Estimates, from a fitted model

# ML-estimated bulk modulus K [GPa]; ML-estimated highest optical phonon frequency [cm⁻¹]
Be₃Nd₂Ge₆O₁₈ is 126 1010
Pd2Mo5 is 255 273
CsCo3RhF10 is 69 574
LuNi is 92 175
Zr₄CaCu₃O₁₂ is 190 738
ZrLi0.06Ti1.94 is 98 252
TaAsO₅ is 67 1037
N₂CoRuSn₂ is 138 610
YbGe3 is 75 228
V₅Si is 182 393
Pt₀.₅Co₀.₅O₂ is 164 708
lutetium molybdate (Lu₂Mo₃O₁₂) is 53 971
RbGeNO is 69 954
CuPtO₂ is 185 667
BaZn₂Al₂O₆ is 106 847
Bi₂SeI (C2/m, monoclinic) is 36.6 157
RbCoF₄ (P2₁/c, monoclinic) is 40.1 568
Eu₀.₈₅Mn₀.₁₅O is 103 356
H₆WCN₃ClO₃ is 16.7 3428
Ti₃Al₁.₀₉C₁.₈O₀.₀₁ (P6₃/mmc, hexagonal) is 160 662
Mn₃CdN is 127 563
Ba₀.₇₉La₀.₂₁FeO₂.₈₃₃ (Pm3̄m, cubic) is 144 628
Na₃GaH₆ is 19.1 1690
C₅₀N₂ is 128 1759